triclinic K₂In₂B₂P₄O₁₈H₂ (space group P1̄) was studied in ML-r2SCAN shifted to the HSE06 gap, where its estimated offset of the absorption onset above the band gap equals 0.69 eV.